Q: What does ML-r²SCAN give for Li dissolved in Cu at 750 K?
A: The free energy of segregation to grain boundaries is -0.23 eV.

Task: estimate the ML-r2SCAN+rVV10 result for the Ru(11-20)–single-layer SnS2 interface.
Answer: unrelaxed work of separation 7.41 J/m²

Q: What does ML-r²SCAN give for amorphous Co77Al23 (remark: a learned potential made the glass)?
A: The formation energy is -0.07 eV/atom.

Q: What does ML-r2SCAN+rVV10 give for the NiAl(110)–single-layer WS2 interface?
A: The unrelaxed work of separation is 0.58 J/m².